Machine-learning estimates, not calculations

[ML-r2SCAN+rVV10] AuSn(10-11) [P63/mmc]/tantalum triselenide (10-1) [P21/m] junction: work of separation = 0.5 J/m²
[ML-r2SCAN+rVV10] vanadium monoboride (111) [Cmcm]/aluminum diboride (0001) [P6/mmm] junction: work of separation = 4.2 J/m²
[ML-r2SCAN+rVV10] Ta3B2(111) [P4/mbm]/dititanium oxide (01-11) [P-3m1] junction: work of separation = 4.4 J/m²
[ML-r2SCAN+rVV10] Zr3AlN(021) [Cmcm]/nickel germanide (011) [Pnma] junction: work of separation = 3.7 J/m²
[ML-r2SCAN+rVV10] lithium niobite (0001) [P63/mmc]/LaCuO2(11-20) [R-3m] junction: work of separation = 1.3 J/m²
[ML-r2SCAN+rVV10] TbMg(100) [Pm-3m]/sodium chloride (100) [Fm-3m] junction (remark: this method failed a lab check: work of separation): work of separation = 0.8 J/m²
[ML-r2SCAN+rVV10] Pm-3m NbIr3(100) on I4/mmm Y2BiO2(101): work of separation = 2.2 J/m²
[ML-r2SCAN+rVV10] BaNbO3(110) [Pm-3m]/tricalcium tungstate (10-1) [P21/c] junction (remark: this method failed a lab check: work of separation): work of separation = 2.6 J/m²
[ML-r2SCAN+rVV10] strontium zirconate (100) [Pm-3m]/PdP2O6(010) [Pmna] junction: work of separation = 1 J/m²
[ML-r2SCAN+rVV10] titanium(0001) [P63/mmc]/tellurium dioxide (110) [P41212] junction (remark: this method failed a lab check: work of separation): work of separation = 6.1 J/m²
[ML-r2SCAN+rVV10] trititanium aluminide (0001) [P63/mmc]/Nb4N5(001) [I4/m] junction: work of separation = 3.6 J/m²
[ML-r2SCAN+rVV10] YbIn(100) [Pm-3m]/TiGa3(112) [I4/mmm] junction: work of separation = 2.1 J/m²
[ML-r2SCAN+rVV10] ruthenium(0001) [P63/mmc]/Co2Al9(001) [P21/c] junction: work of separation = 4.7 J/m²
[ML-r2SCAN+rVV10] sodium(110) [Im-3m]/scandium monotelluride (10-11) [P63/mmc] junction: work of separation = 0.7 J/m²
[ML-r2SCAN+rVV10] lanthanum(0001) [P63/mmc]/carbon(100) [Fd-3m] junction (remark: this method failed a lab check: work of separation): work of separation = 5.2 J/m²
[ML-r2SCAN+rVV10] copper dialuminide (110) [I4/mcm]/germanium dioxide (10-10) [P3121] junction (remark: this method failed a lab check: work of separation): work of separation = 2.9 J/m²
[ML-r2SCAN+rVV10] I41md TaP(103) on R-3m NaLuS2(10-14) (remark: this method failed a lab check: work of separation): work of separation = 0.6 J/m²
[ML-r2SCAN+rVV10] P4/mmm NbIr(101) on Pnma CuSbS2(100) (remark: this method failed a lab check: work of separation): work of separation = 2.6 J/m²
[ML-r2SCAN+rVV10] Gd2BiO2(001) [I4/mmm]/RbHoSe2(10-11) [R-3m] junction (remark: this method failed a lab check: work of separation): work of separation = 1.2 J/m²
[ML-r2SCAN+rVV10] HoRh(111) [Pm-3m]/ZrRu(110) [Pm-3m] junction: work of separation = 3.5 J/m²
[ML-r2SCAN+rVV10] P63/mmc Ti2AlC(0001) on Fm-3m MgO(100) (remark: this method failed a lab check: work of separation): work of separation = 0.9 J/m²
[ML-r2SCAN+rVV10] Re(0001) on NaTaO3(010) (orthorhombic perovskite structure) (remark: this method failed a lab check: a work of adhesion's change between two substrates): work of separation = 0.7 J/m²
[ML-r2SCAN+rVV10] Fm-3m ThGe(100) on Pm-3m CsAu(110) (remark: this method failed a lab check: work of separation): work of separation = 0.9 J/m²
[ML-r2SCAN+rVV10] copper(001) on top of lanthanum phosphate (001) (remark: this method failed a lab check: a work of adhesion's change between two substrates): work of separation = 0.8 J/m²